Machine-learning estimates, not calculations

| compound | functional | remark | result |
|---|---|---|---|
| orthorhombic Pd3Te2(021) on body-centered cubic Ta(110) | ML-predicted r2SCAN+rVV10 | - | ideal work of separation (W_sep) 3.75 J m-2 |
| tetragonal ZnGeP2(110) on cubic BaF2(110) | ML-predicted r2SCAN+rVV10 | - | ideal work of separation (W_sep) 0.29 J m-2 |
| hexagonal ZrB2(0001) on rhombohedral Y6WO12(11-20) | ML-predicted r2SCAN+rVV10 | this method failed a lab check: work of separation | ideal work of separation (W_sep) 1.76 J m-2 |
| tetragonal Ti4O5(101) on trigonal La2O3(0001) | ML-predicted r2SCAN+rVV10 | this method failed a lab check: work of separation | ideal work of separation (W_sep) 2.11 J m-2 |
| Os(0001)/W5Si3(101) | ML-predicted r2SCAN+rVV10 | this method has passed no lab check, and failed one on pairs that react | separation work 5.36 J m-2 |
| cubic ScPd3(111) on tetragonal TaO2(101) | ML-predicted r2SCAN+rVV10 | - | ideal work of separation (W_sep) 2.76 J m-2 |
| RuAl(110) on CaTiO3(001) (orthorhombic perovskite structure) | ML-predicted r2SCAN+rVV10 | this method failed a lab check: a work of adhesion's change between two substrates | separation work 1.48 J m-2 |
| tetragonal SrHCl(001) on chalcopyrite AgInTe2(001) | ML-predicted r2SCAN+rVV10 | - | ideal work of separation (W_sep) 0.17 J m-2 |
| cubic RuAl(111) on face-centered cubic Au(110) | ML-predicted r2SCAN+rVV10 | - | ideal work of separation (W_sep) 3.46 J m-2 |
| orthorhombic TaVO5(100) on rhombohedral InSe(0001) | ML-predicted r2SCAN+rVV10 | - | ideal work of separation (W_sep) 0.15 J m-2 |
| Fm-3m LaS(100) on F-43m YNiSb(100) | ML-predicted r2SCAN+rVV10 | this method failed a lab check: work of separation | ideal work of separation (W_sep) 1.34 J m-2 |
| B2 TbZn(110) on tetragonal Hf2Si(101) | ML-predicted r2SCAN+rVV10 | - | ideal work of separation (W_sep) 2.74 J m-2 |
| rhombohedral Y2C(10-14) on cubic FeRh(111) | ML-predicted r2SCAN+rVV10 | - | ideal work of separation (W_sep) 3.14 J m-2 |
| rhombohedral Sb(0001) on monoclinic Bi2O3(010) | ML-predicted r2SCAN+rVV10 | this method failed a lab check: work of separation | ideal work of separation (W_sep) 0.27 J m-2 |
| trigonal Ac2O3(01-11) on tetragonal TmOI(001) | ML-predicted r2SCAN+rVV10 | - | ideal work of separation (W_sep) 0.78 J m-2 |
| trigonal SnSe2(0001) on ε-GaSe(0001) | ML-predicted r2SCAN+rVV10 | - | ideal work of separation (W_sep) 0.29 J m-2 |
| tetragonal CuAu(101) on rhombohedral NaRhO2(10-14) | ML-predicted r2SCAN+rVV10 | this method failed a lab check: work of separation | ideal work of separation (W_sep) 1.35 J m-2 |
| tetragonal NbP(001) on orthorhombic PbCl2(100) | ML-predicted r2SCAN+rVV10 | this method failed a lab check: work of separation | ideal work of separation (W_sep) 1.79 J m-2 |
| trigonal BeF2(10-11) on cubic AlP(110) | ML-predicted r2SCAN+rVV10 | - | ideal work of separation (W_sep) 0.82 J m-2 |
| tetragonal TiAl(110) on face-centered cubic Pb(111) | ML-predicted r2SCAN+rVV10 | - | ideal work of separation (W_sep) 1.73 J m-2 |
| Fd-3m LaNi2(111) on Fm-3m ThN(100) | ML-predicted r2SCAN+rVV10 | - | ideal work of separation (W_sep) 1.54 J m-2 |
| R-3m KLaO2(0001) on P4/nmm CaHCl(001) | ML-predicted r2SCAN+rVV10 | - | ideal work of separation (W_sep) 0.13 J m-2 |
| hexagonal TiSe(10-10) on cubic ZnSe(110) | ML-predicted r2SCAN+rVV10 | this method failed a lab check: work of separation | ideal work of separation (W_sep) 0.26 J m-2 |
| rhombohedral Bi(01-12) on rhombohedral BaNiF6(11-20) | ML-predicted r2SCAN+rVV10 | this method failed a lab check: work of separation | ideal work of separation (W_sep) 0.89 J m-2 |